Machine-learning estimates, not calculations

We ran ML-estimated r2SCAN+rVV10 on the NaBiO3(0001)/Si2N2O(100) interface and found that its work of separation is 0.53 J/m². We ran ML-estimated r2SCAN+rVV10 on the Ag(111)/Ru2B3(10-11) interface and found that its work of separation is 2.73 J/m². We ran ML-estimated r2SCAN+rVV10 on P-3m1 SiTe2(0001) on R-3m Sb(0001) and found that its work of separation is 0.29 J/m². We ran ML-estimated r2SCAN+rVV10 on the Ru(10-10)/Ag(111) interface and found that its work of separation is 3.07 J/m². We ran ML-estimated r2SCAN+rVV10 on the ZrSi2(021)/LaOF(101) interface (remark: this method failed a lab check: work of separation) and found that its work of separation is 1.06 J/m². When Ba(110) bonded to TiSi(110) is calculated with ML-estimated r2SCAN+rVV10 (remark: this method has passed no lab check, and failed one on pairs that react), the work of separation is 1.64 J/m². We ran ML-estimated r2SCAN+rVV10 on Cmcm SrSn(010) on Fm-3m Rh2P(111) and found that its work of separation is 1.59 J/m². We ran ML-estimated r2SCAN+rVV10 on the Ti2InN(0001)/MgAl2Se4(0001) interface (remark: this method failed a lab check: work of separation) and found that its work of separation is 1.28 J/m². When the Co2FeAl(110)/YSi(001) interface is calculated with ML-estimated r2SCAN+rVV10, the work of separation is 2.68 J/m². When the ThTe(110)/Si(110) interface is calculated with ML-estimated r2SCAN+rVV10 (remark: this method failed a lab check: work of separation), the work of separation is 2.26 J/m². We ran ML-estimated r2SCAN+rVV10 on the LaMg2(111)/PrAlO3(0001) interface (remark: this method failed a lab check: work of separation) and found that its work of separation is 1.41 J/m². When the Tm(0001)/SrGd2O4(100) interface is calculated with ML-estimated r2SCAN+rVV10 (remark: this method failed a lab check: work of separation), the work of separation is 1.81 J/m². We ran ML-estimated r2SCAN+rVV10 on the RbSmO2(0001)/BaPbO3(110) interface and found that its work of separation is 0.95 J/m². We ran ML-estimated r2SCAN+rVV10 on the CoAl(110)/ThP(100) interface and found that its work of separation is 2.29 J/m². When P-3m1 SrMg2Sb2(10-11) on P42/mnm SnO2(101) is calculated with ML-estimated r2SCAN+rVV10, the work of separation is 1.42 J/m². When the NiF2(100)/InSb(111)A interface is calculated with ML-estimated r2SCAN+rVV10, the work of separation is 0.4 J/m².